Properties predicted by machine learning for real and hypothetical materials (not first-principles results):

Calculations on lithium copper zinc silicide (Li4CuZnSi2) (space group I4/mcm, tetragonal) with ML-r2SCAN meta-GGA yield a ΔEf of -0.2 eV/atom. Calculations on Rb2SnSi3As6 (space group C2/c) (temperature: 300) with ML-r2SCAN meta-GGA yield an average LTC at 300 K excluding isotope scattering, from r2SCAN Boltzmann transport calculations of 0.9 W/(m K). Calculations on strontium vacancy hopping in strontium zirconium oxide (SrZrO3) (space group Pm-3m, cubic) (ion charge: 2, path: the easiest) with ML-r2SCAN on a learned potential's paths yield an E_mig of 3.0 eV. With ML-r2SCAN meta-GGA, we obtain for magnesium gold scandium oxide (MgAuScO3) (space group R-3m, rhombohedral) (remark: without LO-TO splitting) a maximum zone-center phonon frequency (no LO-TO splitting) of 672 cm-1. With ML-r2SCAN with HSE06 band edges, we obtain for a fluorine substitutional on oxygen in lead titanium oxide (PbTi2O6) (space group C2/m, monoclinic) (remark: further charges may be stable) a (+/0) charge transition level above the VBM of 2.1 eV. With ML-r2SCAN meta-GGA, we obtain for a crystalline Mo3VN4/a-ZrO2 gate stack, interfacial oxygen 2 nm⁻² (remark: a learned potential made the glass; this method failed a lab check) a Φm,eff of 4.3 eV. With ML-r2SCAN+rVV10, we obtain for Mg2SbH (space group P4/nmm, tetragonal) an electron effective mass m* of 0.3 mₑ. With ML-r2SCAN+rVV10, we obtain for amorphous Si80Ta20 oxide (remark: a learned potential made the glass) a density of 3.3 g cm⁻³. Calculations on a crystalline VN/a-Al2O3 gate stack, interfacial oxygen 2 nm⁻² with ML-r2SCAN meta-GGA (remark: a learned potential made the glass) yield an unrelaxed work of adhesion of 2.3 J/m^2. Calculations on amorphous Ni81Pt19 alloy with ML-r2SCAN meta-GGA (remark: a learned potential made the glass) yield a density of 12.0 g cm⁻³. With ML-r2SCAN+rVV10 with HSE06 band edges, we obtain for the Bi2O3(−101)–Ag(111) interface a φBn of 1.5 eV. Calculations on TlBaVS4 (space group P21/m) (at 300 K) with ML-r2SCAN+rVV10 yield a monoisotopic lattice thermal conductivity of 0.5 W/(m K).